Na4Sc3UTa2Ti6S16 in #1, (01-1) face by ML-r²SCAN -> oxygen adsorption energy calculated with the r²SCAN functional -2.13 eV
Au5Co2Hg2Zn2 intermetallic in #123, (001) face by ML-RPBE -> Cl adsorption energy (RPBE) -0.01 eV
Ni4CuZn3 intermetallic in #166, (10-14) face by ML-RPBE -> RPBE-calculated adsorption energy E_ads for CH3 0.78 eV
calcium neodymium oxide Ca4NdO5 in #155, (11-26) face by ML-RPBE -> Cl adsorption energy (RPBE) -2.76 eV